* tetragonal AuScLa6 [I4/mmm, no. 139]: ML-r2SCAN meta-GGA plasma frequency 2.7 eV
* hexagonal InY3(10-11) surface [P6_3/mmc, no. 194]: ML-r2SCAN meta-GGA work function 3.1 eV